Machine-learning estimates, not calculations

Crystal & Symmetry & System & Method & Result \\
\hline
C & Fd-3m & I_C-C_i pair & ML-predicted HSE06 & binding energy, neutral complex from neutral partners 5.3 eV \\
zinc-blende InP & - & Na in place of one In atom beside substitutional Be on the In sublattice & surrogate HSE06 & binding energy (positive if they attract) (Be_In(-1) + Na_In(-1) → Be_In–Na_In(-2)) 0.07 eV \\
bulk 2H-MoS2 & - & Sr on Mo's site next to Zn on Mo's site & ML-predicted HSE06 & binding energy (positive if they attract) (Fermi level at the conduction band's bottom) -0.79 eV \\
4H-SiC & P63mc & complex of F on the Si site and Sc substituting for Si & ML-estimated HSE06 & binding energy of the pair in charge state -1 1.18 eV \\
rutile GeO2 & - & Ba on Ge's site next to Si on Ge's site & ML-estimated HSE06 & pair binding energy for a Fermi level at the conduction band's bottom 0.31 eV \\
β-Si3N4 & P63/m & Mg occupying one Si site in the first coordination shell of Sc occupying one Si site & surrogate HSE06 & stabilization energy of the pair in Mg_Si(0) + Sc_Si(0) → Mg_Si–Sc_Si(0) 0.87 eV \\
polar orthorhombic HfO2 & Pca21 & Al on the Hf sublattice directly beside Si on the O sublattice & ML-estimated HSE06 & charge-neutral pair binding energy 3.59 eV \\
c-Si & - & single Se atom replacing Si with the Li interstitial as its nearest neighbour & ML-predicted HSE06 & binding energy (positive if they attract) (Fermi level at the valence band's top) -0.77 eV \\